Wherever a method is named below, the value is a machine-learned estimate of what it would give, not a calculation or measurement. Some random noise has been added.

Our ML-HSE06 estimate of the pair binding energy (positive = bound) for neutral pair from neutral constituents for Be on Zn's site next to interstitial Ag in zinc-blende ZnS (F-43m) is 0.4 eV.
For the PdSn4/Si (110) heterointerface hosting substitutional Sn on the Si site (remark: an idealized interface), the segregation energy (negative when the best interface site is more stable than a site inside the semiconductor) at the ML-r²SCAN level of theory is -0.2 eV.
In this work, the work of separation after relaxation for a film of Nb (110) on fluorite-structured BaF2 (110) with C at 1/2 monolayer coverage at the interface (remark: this method failed a lab check: a work of adhesion's change between two substrates) at the ML-r²SCAN+rVV10 level is 0.5 J/m^2.
The ML-r²SCAN bulk-to-interface transfer energy (dopant energy at the best interface site minus that in the semiconductor) for the Al_i defect at the buried interface of V3B2-covered Si (100) (remark: an idealized interface) is -2.5 eV.
The ML-HSE06 binding energy (neutral defects, positive means attraction) for a pair made of In substituting for Zr and Pd substituting for Zr in ordered Hf0.5Zr0.5O2 (#7, an ordered alloy) is 1.1 eV.
The work of separation (relaxed, with the impurity staying on whichever surface gives the lower energy) obtained with ML-r²SCAN+rVV10 for CuAu (101) on rhombohedral perovskite-structured LaAlO3 (10-10) with 2.9e14 atoms/cm² of C between them (remark: this method failed a lab check: a work of adhesion's change between two substrates) is about 0.88 J/m^2.
In the ML-r²SCAN description of C on the Si sublattice at the interface of Mo3Si on Si (110) (remark: an idealized interface), the segregation energy is about -0.53 eV.
The ML-HSE06 number for the binding energy of the complex for neutral pair from neutral constituents (positive if bound) of Te on Si's site next to interstitial Ti in diamond cubic Si (Fd-3m) is 0.2 eV.
